Surrogate-model predictions

compound	symmetry	system	theory	remark	result
HfO2	Pca21, orthorhombic	complex of a boron dopant on a hafnium site and an yttrium dopant on a hafnium site	ML-predicted HSE06 hybrid DFT	-	binding energy (positive if they attract) (B_Hf(-3) + Y_Hf(-1) → B_Hf–Y_Hf(-4)) -0.17 eV
bixbyite In2O3	Ia-3, cubic	complex of chlorine in an interstitial position and hydrogen in an interstitial position	ML-predicted HSE06 hybrid DFT	-	binding energy (positive if they attract) (between neutral defects) -0.1 eV
BN	F-43m	Ba on B's site next to a vacancy of B	surrogate HSE06 hybrid DFT	-	binding energy (positive if they attract) (Ba_B(+1) + v_B(0) → Ba_B–v_B(+1)) 3.95 eV
zinc-blende ZnSe	F-43m, cubic	diffusion of the F_Se-V_Se complex, q = +3	surrogate HSE06 hybrid DFT	-	migration barrier 1.59 eV
SiGe	F-43m	Cd migration by the interstitial mechanism, ordered zinc-blende, charge +1	ML-estimated r2SCAN meta-GGA	-	migration barrier 0.63 eV
HfSiO4	I41/amd	B on Si's site next to Mo on Hf's site	ML-predicted HSE06 hybrid DFT	shallow levels aren't counted	transition level below conduction band (-2/-3) 0.55 eV
beta-Si3N4	P63/m	Mg on Si's site next to Zn on Si's site	ML-HSE06 hybrid DFT	shallow levels aren't counted	transition level above valence band (0/-1) 0.82 eV
antiferrodistortive SrTiO3	-	complex of a tungsten dopant on a titanium site and chlorine in an interstitial position	estimated HSE06 hybrid DFT	-	binding energy (positive if they attract) (W_Ti(+2) + Cl_i(0) → W_Ti–Cl_i(+2)) -0.02 eV
zinc-blende GaAs	-	complex of a beryllium dopant on a gallium site and a rhenium dopant on a gallium site	ML-HSE06 hybrid DFT	-	binding energy (positive if they attract) (Be_Ga(-1) + Re_Ga(0) → Be_Ga–Re_Ga(-1)) 0.03 eV
4H-SiC	P63mc, hexagonal	complex of chromium in an interstitial position and hydrogen in an interstitial position	ML-estimated HSE06 hybrid DFT	-	binding energy (positive if they attract) (Cr_i(+1) + H_i(0) → Cr_i–H_i(+1)) 2.06 eV
wurtzite ZnO	P63mc, hexagonal	complex of a carbon dopant on an oxygen site and lithium in an interstitial position	estimated HSE06 hybrid DFT	shallow levels aren't counted	transition level below conduction band (+1/0) 1.12 eV
rutile GeO2	-	complex of a boron dopant on a germanium site and a niobium dopant on a germanium site	surrogate HSE06 hybrid DFT	-	binding energy (positive if they attract) (B_Ge(0) + Nb_Ge(+1) → B_Ge–Nb_Ge(+1)) 0.36 eV